rhombohedral GeO3Zn in #161, Dy incorporated on the Ge sublattice | an ML model of the study of a defect (r2SCAN, against HSE06's band edges) (remark: further charges may be stable) | defect's formation energy in mid-gap, under the growth that favours it: 2.66 eV
C11H24BrNO2 in P-1 | ML-r2SCAN+rVV10 | mean electron mass: 2.64 electron masses
triclinic C10H20N4O3 in #2 | ML-DFT-HSE06 | estimated band gap: 5.59 eV
trigonal AlBBaS4 in #143 | ML-DFT-HSE06 | electronic permittivity: 4.46
tetragonal Hf3N8Sc5 in #141 | ML-DFT-r2SCAN | mean linear thermal expansion at 300 K: 6.7 ppm/K
amorphous Si0.47Al0.21Mg0.16P0.16O1.412N0.269 | ML-r2SCAN+rVV10 (remark: a learned potential made the glass) | Young's modulus: 102 GPa
CaLaY10Ag12 in Pmma | ML-DFT-r2SCAN | plasma frequency: 3.64 eV
orthorhombic Al2BiO10Pb2Pd in #65 | ML-DFT-HSE06 | estimated band gap: 0.04 eV
rhombohedral Sb in #166, dilute Rh solute | ML-r2SCAN+rVV10 | heat of solution from its element: 0.23 eV
rhombohedral Fe3GeTa2(10-17) slab in #166 | ML-DFT-r2SCAN | work function: 4.15 eV
amorphous 73.9B2O3-26.1SiO2 (mol%) | ML-r2SCAN+rVV10 (remark: a learned potential made the glass) | formation energy: -2.61 eV/atom
orthorhombic CuWZn in #44 | ML-DFT-r2SCAN | energy of formation: 0.08 eV per atom
Mn8Si3OsAu12 in P63/mmc | ML-DFT-r2SCAN | energy of formation: -0.19 eV per atom
PbHfO3/SrZr0.75Sn0.25O3 heterostructure, (001) orientation, at the in-plane lattice constant of Sr0.5Ca0.5SnO3 | an ML model of a dielectric-dependent hybrid + spin-orbit coupling (remark: this method failed a lab check) | hole barrier from the first layer into the second: 1.37 eV
tetragonal Ba2CaLaO12Ru2Ta2(103) slab in #139 | ML-DFT-r2SCAN | surface energy: 1.40 J/m²
amorphous Hf56Zr36Sr8 oxide | ML-DFT-r2SCAN (remark: a learned potential made the glass) | static dielectric constant: 20.1
amorphous Si0.59Al0.41O1.35N0.296 | ML-r2SCAN+rVV10 (remark: a learned potential made the glass) | density: 2.71 g/cm³
cubic N8TaZr7 in #225 | ML-DFT-r2SCAN | mean linear thermal expansion at 300 K: 7.2 ppm/K
trigonal EuIrMnO6 in #163 | ML-PBEsol+U (remark: without LO-TO splitting) | top optical phonon: 681 cm⁻¹
CuTe on Si(001), with segregated Ir | ML-DFT-r2SCAN | interface energy: 0.33 J/m²
tetragonal CuHfLi3Zn4 in #123 | ML-DFT-r2SCAN | bulk modulus: 67 GPa
monoclinic F6Tl3V in #12 | ML-r2SCAN+U and HSE06 | electronic permittivity: 3.04
BaCa4Ti11Bi2O30 in Pnma, (101) surface | ML-r2SCAN+U | surface energy: 1.07 J/m²
orthorhombic GdO3Sc in #62, V_Gd migration, ion charge: 3, path: the easiest | ML-HSE06 on a learned potential's paths | migration barrier: 3.62 eV